Read every value below as a machine-learned estimate of what the stated method would give, not as a calculation or measurement. Some random noise has been added.

Question: For a complex of Ta at an interstitial site and the Ge_La substitutional defect at nearest-neighbour separation in LaAlO3 (R-3c) (remark: all defects neutral), what is the defect-pair binding energy in ML-estimated HSE06? Answer: about 5.1 eV.
In the case of a vacancy on the Ge sublattice paired with Y at a site normally held by Ge at nearest-neighbour distance in quartz-type GeO2, the binding energy (separated minus paired, all defects neutral) from ML-estimated HSE06 is 3.4 eV.
We consider an interstitial Cu atom directly beside Ru at a site normally held by Cd in CdTe (remark: all defects neutral), for which the ML-estimated HSE06 pair binding energy is about 0.6 eV.
The predicted binding energy (separated minus paired, all defects neutral) for a pair of adjacent defects in zinc-blende GaAs comprising a single Sn atom replacing Ga and an extra Pd atom between lattice sites, using ML-estimated HSE06, is 0.5 eV.
